- RbNb3O8 [Cmcm, #63], vacant Nb site, at the allowed chemical potentials that minimize its formation energy: ML-r2SCAN with HSE06 band edges (remark: further charges may be stable) E_f(q = +2, E_F = E_VBM) 3.0 eV
- CaCoRhSi2 [I-4m2, #119]: ML-r²SCAN (remark: probably metallic, and in good metals electrons carry most of the heat) minimal lattice thermal conductivity (k_min) 1.3 W m⁻¹ K⁻¹
- Hf10AuAl7 [P-31m, #162]: ML-r²SCAN mean imaginary dielectric constant ε₂ due to interband transitions at wavelengths of 800 to 2500 nm 36
- SrPtZnGa [R3m, #160]: ML-r²SCAN T_lum (film thickness 10 nm) 48 %